{"compound": "Th2Nb3Al2Co2Si2", "space_group": "P-3m1", "method": "ML-DFT (r2SCAN)", "density of states at the Fermi energy [per eV per atom]": 0.66}
{"compound": "La4PtAsS2", "space_group": "P2/m", "method": "ML-r2SCAN+rVV10", "density of states at the Fermi energy [per eV per atom]": 0.69}